{"formula": "tetragonal Y₄Fe₃Si₁₆NiIr₃", "sg": "P4/mmm, #123", "xc": "ML-r2SCAN meta-GGA", "C_abs/V of a small sphere in water (400–700 nm) [μm²/μm³]": 10.8}
{"formula": "monoclinic Y₃RhGe₃", "sg": "C2/m, #12", "xc": "ML-r2SCAN meta-GGA", "C_abs/V of a small sphere in water (400–700 nm) [μm²/μm³]": 13.7}
{"formula": "monoclinic CuAg₄Sn", "sg": "C2/m, #12", "xc": "ML-r2SCAN meta-GGA", "C_abs/V of a small sphere in water (400–700 nm) [μm²/μm³]": 19.5}
{"formula": "hexagonal YbNiV", "sg": "P6̄2m, #189", "xc": "ML-r2SCAN meta-GGA", "C_abs/V of a small sphere in water (400–700 nm) [μm²/μm³]": 14.1}
{"formula": "trigonal Ba₈Sn₁₀AsPd₄Au", "sg": "P3m1, #156", "xc": "ML-r2SCAN meta-GGA", "C_abs/V of a small sphere in water (400–700 nm) [μm²/μm³]": 17.9}
{"formula": "rhombohedral Y₆Ga₂Sb₅Te₂", "sg": "R32, #155", "xc": "ML-r²SCAN+rVV10", "C_abs/V of a small sphere in water (400–700 nm) [μm²/μm³]": 11.3}
{"formula": "orthorhombic Ag₆Te₂Se", "sg": "Pmma, #51", "xc": "ML-r2SCAN meta-GGA", "C_abs/V of a small sphere in water (400–700 nm) [μm²/μm³]": 9.2}
{"formula": "cubic Ag₄AuSb", "sg": "F4̄3m, #216", "xc": "ML-r2SCAN meta-GGA", "C_abs/V of a small sphere in water (400–700 nm) [μm²/μm³]": 18.0}
{"formula": "monoclinic Sc₄AsSe₂S", "sg": "P2/m, #10", "xc": "ML-r2SCAN meta-GGA", "C_abs/V of a small sphere in water (400–700 nm) [μm²/μm³]": 20.1}
{"formula": "tetragonal Rh₆SnAs", "sg": "P4/mmm, #123", "xc": "ML-r2SCAN meta-GGA", "C_abs/V of a small sphere in water (400–700 nm) [μm²/μm³]": 9.4}
{"formula": "Sc2CdGe2", "sg": "P4/mbm", "xc": "ML-r2SCAN meta-GGA", "C_abs/V of a small sphere in water (400–700 nm) [μm²/μm³]": 12.0}
{"formula": "Mn2RuIr", "sg": "P-6m2", "xc": "ML-r2SCAN meta-GGA", "C_abs/V of a small sphere in water (400–700 nm) [μm²/μm³]": 7.79}